# Neural-network predictions

We ran ML-HSE06+SOC on Si0.96875Sn0.03125/Si0.71875Ge0.28125 on Cd0.375Mg0.625S(001) (remark: this method failed a lab check) and found that its CBO (Si0.71875Ge0.28125 relative to Si0.96875Sn0.03125) is 0.1 eV.